Compound, Functional, n-type SBH [eV]
In2O3(0001) (corundum structure)–Mg(0001) interface, ML-r²SCAN+rVV10 with HSE06 band edges, -0.74
MgSiN2(100) (β-NaFeO2 structure)–Ag(001) interface, ML-r²SCAN+rVV10 with HSE06 band edges, 3.41
SrF2(111) (fluorite structure)–Ir(111) interface, ML-r²SCAN+rVV10 with HSE06 band edges, 4.30
KCl(110) (rock salt structure)–RuAl(110) interface, ML-r²SCAN+rVV10 with HSE06 band edges, 2.40
NaCl(110) (rock salt structure)–Pb(001) interface, ML-r²SCAN+rVV10 with HSE06 band edges, 2.81
LiCl(110) (rock salt structure)–Ni(111) interface, ML-r²SCAN+rVV10 with HSE06 band edges, 3.70
KMgF3(110) (cubic perovskite structure)–Pt3Sn(111) interface, ML-r²SCAN+rVV10 with HSE06 band edges, 3.93
ThO2(111) (fluorite structure)–Au(111) interface, ML-r²SCAN+rVV10 with HSE06 band edges, 3.35
Al2O3(100) (β-gallia structure)–Ga(010) interface, ML-r²SCAN+rVV10 with HSE06 band edges, 3.32
YPO4(100) (zircon structure)–Ir(001) interface, ML-r²SCAN+rVV10 with HSE06 band edges, 4.26
Ga2O3(010) (β-gallia structure)–Ca(001) interface, ML-r²SCAN+rVV10 with HSE06 band edges, 0.28
Cu(001) on Zr-ended SrZrO3(010) (orthorhombic perovskite structure), ML-r²SCAN+rVV10 with HSE06 band edges, 1.88
CaCO3(10−14) (calcite structure)–Rh(001) interface, ML-r²SCAN+rVV10 with HSE06 band edges, 4.00
SiC(11−20) (4H structure)–Rh(111) interface, ML-r²SCAN+rVV10 with HSE06 band edges, 1.76
SrSnO3(001) (orthorhombic perovskite structure)–W(110) interface, ML-r²SCAN+rVV10 with HSE06 band edges, -0.13
GaPO4(01−12) (berlinite structure)–Sn(100) interface, ML-r²SCAN+rVV10 with HSE06 band edges, 2.42
Ir(001) on Cu2O(111) (cuprite structure), ML-r²SCAN+rVV10 with HSE06 band edges, 1.19
Mg-terminated KMgF3(001) (cubic perovskite structure)–Rh(111) interface, ML-r²SCAN+rVV10 with HSE06 band edges, 4.98
HfGeO4(112) (scheelite structure)–Ni(111) interface, ML-r²SCAN+rVV10 with HSE06 band edges, 2.89
RuAl(110) on Li3PO4(110) (lithiophosphate structure), ML-r²SCAN+rVV10 with HSE06 band edges, 4.46
Ga2O3(010) (β-gallia structure)–Cr(110) interface, ML-r²SCAN+rVV10 with HSE06 band edges, 0.50
YAlO3(001) (orthorhombic perovskite structure)–Pt(001) interface, ML-r²SCAN+rVV10 with HSE06 band edges, 4.24
NaCl(110) (rock salt structure)–TiN(001) interface, ML-r²SCAN+rVV10 with HSE06 band edges, 1.59
SrO-terminated SrTiO3(001) (cubic perovskite structure)–Hf(0001) interface, ML-r²SCAN+rVV10 with HSE06 band edges, 0.00